Estimates from a network trained on simulations for materials that may not exist (not calculations):

At the ML-DD-RSH-CAM level, Si on the Ga site (SiGa) in CuGa$_{2}$AsTe$_{2}$ [I$\bar{4}$m2, #119] (remark: further charges may be stable) shows a (0/+1) charge transition level above the VBM of 1.09 eV.
According to ML-r2SCAN+rVV10 with HSE06 band edges, Cu(001) on MgF2(100) (rutile structure) has an n-SBH of 2.56 eV.
At the ML-r2SCAN+rVV10 level, a-HfYAlO$_{x}$ (Hf:Y:Al = 37:33:30) (remark: a learned potential made the glass) shows a mass density of 6.47 g/cc.
At the ML-HSE06 level, Zn2InSbO6 [Cc] shows an electronic dielectric constant of 3.92.